Surrogate-model predictions

{"formula": "α-quartz SiO2", "case": "single P atom replacing Si adjacent to an extra Li atom between lattice sites", "xc": "ML-HSE06", "complex binding energy for total charge 0 [eV]": 2.1}
{"formula": "ZnTe", "sg": "F-43m", "case": "V_Te defect directly beside an interstitial Li atom", "xc": "estimated HSE06", "binding energy at E_F = mid-gap [eV]": 0.42}
{"formula": "beta-Si3N4", "case": "La_Si substitution paired with Si at a N site", "xc": "ML-estimated HSE06", "binding energy of the complex formed via La_Si(0) + Si_N(+1) → La_Si–Si_N(+1) [eV]": 2.19}
{"formula": "bulk hexagonal BN", "case": "nearest-neighbour pair of the Al_B substitutional defect and one O atom in an interstitial position", "xc": "ML-estimated HSE06", "binding energy, neutral complex from neutral partners [eV]": 0.91}